# Machine-learning estimates

Task: estimate the ML-r2SCAN result for Ga$_{2}$ZnNi$_{2}$ (space group P$\bar{3}$m1, No. 164).
Answer: lowest bare plasma energy over all polarisations 5.73 eV